Approximate values: calculated results with some random noise added.

With exchange and correlation described by approximate HSE, the segregation energy (from the interior of GaN) for an interstitial copper atom at the interface of AlN grown on (0001)-oriented GaN (impurity sheet density 2.85×10¹⁴ cm⁻²) is 0.2 eV.
If approximate HSE is used for Sn in place of Al or Ga at the interface of Al0.5Ga0.5As on GaAs(001) (1.56×10¹⁴ per cm²), the resulting segregation energy (from the interior of Al0.5Ga0.5As) is 0.0 eV.
The segregation energy (from the interior of Si) that approximate r²SCAN assigns to the Ge/Si(001) heterojunction with Bi on an interfacial Ge or Si site (impurity sheet density 0.84×10¹⁴ cm⁻²) is about 0.01 eV.
This section concerns B in place of Ge at the interface of GaAs on Ge(110) (1.46×10¹⁴ per cm²), whose segregation energy (from the interior of Ge) in approximate HSE is about 0.0 eV.
The approximate r²SCAN result for the segregation energy (from the interior of In0.5Ga0.5As) of Se in place of As at the interface of In0.5Al0.5As on In0.5Ga0.5As(001) (0.72×10¹⁴ per cm²) is about 0.02 eV.
Checked the approximate r²SCAN segregation energy (from the interior of Si) for an interstitial chlorine impurity at the film-substrate interface of Si₀.₇₅Ge₀.₂₅ on Si(110) (impurity sheet density 1.19×10¹⁴ cm⁻²) (remark: the alloy is an ordered stand-in) and got about -0.09 eV.
Applied to N in place of As at the interface of AlAs on GaAs(001) (1.56×10¹⁴ per cm²), approximate r²SCAN gives the segregation energy (from the interior of AlAs) as about -0.02 eV.
Within approximate HSE, the segregation energy (from the interior of GaAs) for Te incorporated on the As sublattice at the Al₀.₅Ga₀.₅As-on-GaAs(001) interface (impurity sheet density 1.56×10¹⁴ cm⁻²) comes to 0.10 eV.
Evaluating the segregation energy (from the interior of GaAs) for Al- or Ga-site Si at the Al₀.₂₅Ga₀.₇₅As-on-GaAs(001) interface (impurity sheet density 1.56×10¹⁴ cm⁻²) with approximate r²SCAN gives about 0.0 eV.
The short answer is that the approximate r²SCAN segregation energy (from the interior of GaN) for Sb incorporated on the N sublattice at the AlN-on-GaN(0001) interface (impurity sheet density 0.71×10¹⁴ cm⁻²) is about 0.00 eV.
The approximate r²SCAN prediction for the segregation energy (from the interior of Si) of In substituting for Ge or Si at the Si/Si₀.₇₅Ge₀.₂₅(001) interface (impurity sheet density 0.83×10¹⁴ cm⁻²) (remark: the alloy is an ordered stand-in) is -0.03 eV.
If you need the segregation energy (from the interior of Si) for an interfacial B_Ge or B_Si defect in the Si₀.₅Ge₀.₅/Si(111) heterostructure (impurity sheet density 1.95×10¹⁴ cm⁻²) (remark: the alloy is an ordered stand-in), approximate HSE gives about -0.3 eV.
